Estimates for ideal, clean interfaces

Task: estimate the ML-estimated r²SCAN+rVV10 result for orthorhombic trinickel boride (011) deposited on orthorhombic Sr<sub>2</sub>PdO<sub>3</sub>(001) (remark: this method failed a lab check: work of separation).
Answer: work of separation 1.8 J/m²

Task: estimate the ML-estimated r²SCAN+rVV10 result for orthorhombic disilicon dinitride oxide (010) deposited on trigonal SrMg<sub>2</sub>Sb<sub>2</sub>(10-11).
Answer: work of separation 1.42 J/m²

Q: What does ML-estimated r²SCAN+rVV10 give for the lithium phosphate (010)–silver(111) interface (remark: this method failed a lab check: a work of adhesion's change between two substrates)?
A: The work of separation is 0.53 J/m².

Q: What does ML-estimated r²SCAN+rVV10 give for face-centered cubic aluminum(111) deposited on orthorhombic barium zinc oxysulfide (010) (remark: this method failed a lab check: work of separation)?
A: The work of separation is 0.55 J/m².